Neural-network predictions for materials that may not exist (not simulated directly)

With ML-HSE06, we obtain for Mg2ScIn2GaO8 (space group No. 26) a formation energy of -2.40 eV per atom. Calculations on Be3V6Ge6Ru3Au4 (space group No. 8) with ML-r²SCAN yield a bulk modulus of 153 GPa. With ML-r²SCAN, we obtain for Ca4TiN4 (space group No. 2) an electron effective mass of 0.57 electron masses. Calculations on Ba5Sr9Hf6Co4Cu6 (space group R3m) with ML-r2SCAN+rVV10 yield a shear modulus of 10.0 GPa. With ML-r2SCAN+rVV10, we obtain for NaZr35In9Sn21Pt (space group No. 122) a bulk modulus of 107 GPa. Calculations on LuRhGe2(011) (space group No. 71) with ML-r²SCAN yield a surface energy of 1.32 J/m². Calculations on glassy magnesium niobium titanium oxide (Mg0.5Nb0.32Ti0.18O1.66) with ML-r2SCAN+rVV10 (remark: a learned potential made the glass) yield a formation energy of -3.01 eV/atom. Calculations on bilayer NiS2 with ML-r2SCAN+rVV10 (remark: this method failed a lab check) yield a work of separation of 0.448 J/m². Calculations on a V_O center in orthorhombic Al2Mo3O12 with ML-HSE06 (remark: further charges may be stable) yield a transition level above valence band (+1/0) of 4.33 eV. With ML-r²SCAN, we obtain for CaHfCr7Ir6Pd3 (space group No. 10) a predicted band gap of 0.00 eV. With ML-HSE06+D3, we obtain for Hg2Ga(ScC4N4)3(CN)4 (space group No. 156) a formation energy of 0.05 eV per atom. Calculations on TlSnPS4 (space group Pna21) with ML-r2SCAN+rVV10 yield a hole mass of 1.11 m_e.